Surrogate-model predictions

[estimated r2SCAN+rVV10] V2AlC(10-10) (P6_3/mmc)/SrMg(110) (Pm-3m) interface: interfacial work of separation = 1.48 J m-2
[estimated r2SCAN+rVV10] ZrGe(001) (Pnma)/NbSe3(10-1) (P2_1/m) interface: interfacial work of separation = 0.8 J m-2
[estimated r2SCAN+rVV10] R-3m Bi(0001) on Pnma Sb2S3(101) (remark: this method failed a lab check: work of separation): interfacial work of separation = 0.26 J m-2
[estimated r2SCAN+rVV10] ZnTiO3(0001) (R-3)/CaF2(111) (Fm-3m) interface: interfacial work of separation = 0.57 J m-2
[estimated r2SCAN+rVV10] Sc(0001)/CoSi2(110) (remark: this method has passed no lab check, and failed one on pairs that react): interfacial work of separation = 4.26 J m-2
[estimated r2SCAN+rVV10] PrMg2(110) (Fd-3m)/FeAs2(101) (Pnnm) interface (remark: this method failed a lab check: work of separation): interfacial work of separation = 2.63 J m-2
[estimated r2SCAN+rVV10] PdSb2(111) (Pa-3)/W(100) (Im-3m) interface: interfacial work of separation = 3.69 J m-2
[estimated r2SCAN+rVV10] CoPt(001) (P4/mmm)/LaMg2(100) (Fd-3m) interface: interfacial work of separation = 3.68 J m-2
[estimated r2SCAN+rVV10] Bi2Al4O9(001) (Pbam)/MgSe(100) (Fm-3m) interface: interfacial work of separation = 0.72 J m-2
[estimated r2SCAN+rVV10] SrHg(100) (Pm-3m)/ZrC(100) (Fm-3m) interface: interfacial work of separation = 1.41 J m-2
[estimated r2SCAN+rVV10] SrTl(110) (Pm-3m)/GeSe(100) (Pnma) interface (remark: this method failed a lab check: work of separation): interfacial work of separation = 0.85 J m-2
[estimated r2SCAN+rVV10] Fm-3m ThSe(100) on P63/mmc CrSb(10-10): interfacial work of separation = 1.43 J m-2